Rough figures, taken from calculations and perturbed at random.

[approximate r²SCAN+rVV10 with HSE06 band edges] The conduction-band offset (film minus the substrate) for R-3m RbHoS2(0001) on P6/mmm Li3N(10-10) (remark: 4f levels left out) is about 1.1 eV.
The table lists the approximate HSE06 with spin–orbit coupling valence-band offset (first layer minus the second layer) for the interface of ZnO with Mg$_{0.0625}$Cd$_{0.125}$Zn$_{0.8125}$O, strained to GaN (10$\bar{1}$0) (remark: this method failed a lab check: barrier for holes) as -0.2 eV.
We consider Y$_{2}$MoO$_{6}$ (100) [C2/c] on top of SrTiN$_{2}$ (001) [P4/nmm], for which the approximate r²SCAN+rVV10 with HSE06 band edges valence-band offset (film minus the substrate) is -2.3 eV.
[approximate DFT-r2SCAN] The relative energy of the most stable configuration found at 3.73 Å separation (q = 0, closest pair set to zero) for Cd on Ga's site next to O on N's site in wurtzite GaN (P63mc) is 0.6 eV.
Property: pair binding energy for Ca$_\text{Ga}^{+1}$ + Zn$_\text{Ga}^{0}$ → (Ca$_\text{Ga}$-Zn$_\text{Ga}$)$^{+1}$ (positive if bound); system: Ca on Ga's site next to Zn on Ga's site in wurtzite GaN (P63mc) (remark: the host may rearrange around Ca_Ga–Zn_Ga(+1)); approximate DFT-HSE06 value: about 1.2 eV.
If you need the metastable acceptor level (0/−1) above E$_{v}$ for the H–vacancy complex (H$_\text{i}$–v$_\text{Zn}$) in zincblende ZnS, approximate DFT-r2SCAN gives about 0.02 eV.
The approximate DFT-HSE06 functional places the segregation energy from bulk GaAs for O_As at the In$_{0.25}$Ga$_{0.75}$As/GaAs(001) interface (1.56×10¹⁴ per cm²) at about -0.29 eV.
Entry for OsAl$_{2}$ (001) [I4/mmm] on top of AlSb (100) [F$\bar{4}$3m]: approximate r²SCAN+rVV10 with HSE06 band edges conduction-band offset (film minus the substrate) = -0.84 eV.
Q: What is the approximate r²SCAN with HSE06 band edges Schottky barrier height for electrons for the Si (100)–Hf$_{3}$Si$_{2}$ interface, with Zr segregated at the interface (remark: this method failed its lab check)? A: about 0.0 eV.
